Estimated by a model fitted to DFT

## fcc Au(111) deposited on monoclinic PbTi₃O₇(001)
ML-predicted r2SCAN+rVV10 results
remark: this method failed a lab check: work of separation
work of separation: 0.66 J/m²

## monoclinic CuAl(001) deposited on orthorhombic BaH₂(100)
ML-predicted r2SCAN+rVV10 results
remark: this method failed a lab check: work of separation
work of separation: 1.45 J/m²

## Im-3m W(100) on P63/mmc MnBi(10-10)
ML-predicted r2SCAN+rVV10 results
work of separation: 2.94 J/m²

## orthorhombic SiS₂(010) deposited on trigonal CaMg₂Bi₂(0001)
ML-predicted r2SCAN+rVV10 results
work of separation: 0.24 J/m²

## orthorhombic W₂C(111) deposited on cubic PtAl(100)
ML-predicted r2SCAN+rVV10 results
work of separation: 3.42 J/m²

## fergusonite GdNbO₄(010) deposited on trigonal SrZn₂P₂(0001)
ML-predicted r2SCAN+rVV10 results
work of separation: 0.75 J/m²

## cubic YP(100) deposited on orthorhombic YGe₃(010)
ML-predicted r2SCAN+rVV10 results
work of separation: 2.1 J/m²

## Fm-3m Al(111) on Fm-3m Ir(100)
ML-predicted r2SCAN+rVV10 results
work of separation: 5.76 J/m²

## cubic TbNiSb(100) deposited on orthorhombic RuAs₂(101)
ML-predicted r2SCAN+rVV10 results
work of separation: 2.47 J/m²

## Pm-3m ThRh3(111) on P21/c MoO2(010)
ML-predicted r2SCAN+rVV10 results
work of separation: 2.51 J/m²

## cubic NbRuSb(110) deposited on orthorhombic Rb₂P₃(111)
ML-predicted r2SCAN+rVV10 results
work of separation: 1.41 J/m²

## tetragonal TiAl₃(001) deposited on trigonal CaCd₂As₂(0001)
ML-predicted r2SCAN+rVV10 results
remark: this method failed a lab check: work of separation
work of separation: 1.66 J/m²

## interface between Ba(110) and Al-terminated 211 MAX-type Ti₂AlN(0001)
ML-predicted r2SCAN+rVV10 results
remark: this method has passed no lab check, and failed one on pairs that react
work of separation: 1.51 J/m²

## cubic FeCo(110) deposited on rock-salt KI(110)
ML-predicted r2SCAN+rVV10 results
remark: this method failed a lab check: work of separation
work of separation: 0.57 J/m²

## Pt(111) on Ta2Si(101) (CuAl2 structure)
ML-predicted r2SCAN+rVV10 results
remark: this method has passed no lab check, and failed one on pairs that react
work of separation: 5.17 J/m²

## R-3m Bi(01-12) on R-3m YOF(0001)
ML-predicted r2SCAN+rVV10 results
remark: this method failed a lab check: work of separation
work of separation: 0.21 J/m²